These calculated values have been blurred a little, so none is exact

sapphire (Al2O3), Ge–La defect pair (Ge(Al)–La(Al))
functional: approximate HSE06
remark: some electrons of Ge_Al–La_Al(-3) may be the host's own
(-/3-) defect level above the top of the valence band: 7.77 eV

wurtzite AlN in #186, C–S defect pair (C(N)–S(N))
functional: approximate HSE06
(+/0) defect level above the top of the valence band: 1.19 eV

zinc-blende GaP in #216, N–vacancy defect pair (N(P)–v(P))
functional: approximate HSE06
remark: N_P–v_P can rearrange into a lower defect
(3+/+) defect level above the top of the valence band: -0.04 eV

diamond-cubic Ge in Fd-3m, As on Ge's site next to Sb on Ge's site
functional: approximate HSE06
(2+/0) defect level above the top of the valence band: 0.69 eV

zinc-blende CdTe, In–vacancy defect pair (In(Cd)–v(Te))
functional: approximate HSE06
(3+/+) defect level above the top of the valence band: 0.25 eV

monoclinic ZrO2 in P21/c, N on O's site next to Ti on Zr's site
functional: approximate HSE06
(3+/2+) defect level above the top of the valence band: 1.95 eV

HfZrO4 in #7, Al–Ti defect pair (Al(Zr)–Ti(Hf)), an ordered alloy
functional: approximate HSE06
acceptor ionization energy (0/-): 0.4 eV

zinc-blende InP in F-43m, Si on In's site next to a vacancy of P
functional: approximate HSE06
(3+/2+) defect level above the top of the valence band: 0.24 eV

h-BN in #194, Be–vacancy defect pair (Be(B)–v(B))
functional: approximate HSE06
remark: Be_B–v_B(0) can rearrange into a lower defect; Be_B–v_B(0) has rearranged away from the named sites; Be_B–v_B can rearrange into a lower defect
acceptor ionization energy (0/-): 1.33 eV

HfO2 in #29, Sr–Y defect pair (Sr(Hf)–Y(Hf))
functional: approximate HSE06
(-/3-) defect level above the top of the valence band: 1.65 eV

beta-Ga2O3, Zn–vacancy defect pair (Zn(Ga)–v(Ga))
functional: approximate HSE06
remark: Zn_Ga–v_Ga(-3) may not be converged; Zn_Ga–v_Ga can rearrange into a lower defect
(0/3-) defect level above the top of the valence band: 2.14 eV

sinoite (Si2N2O), C–O defect pair (C(N)–O(N))
functional: approximate HSE06
remark: C_N–O_N(0) has rearranged away from the named sites
(0/2-) defect level above the top of the valence band: 5.12 eV

Si-I, As–Se defect pair (As(Si)–Se(Si))
functional: approximate HSE06
(+/0) defect level above the top of the valence band: 0.8 eV

4H-SiC in P63mc, Ti on Si's site next to a vacancy of C
functional: approximate HSE06
(-/2-) defect level above the top of the valence band: 2.36 eV

rutile SnO2, substitutional C impurity at the O site
functional: approximate HSE06
remark: C_O(+4) may not be converged; the host may rearrange around C_O(+4)
(4+/2+) defect level above the top of the valence band: 1.13 eV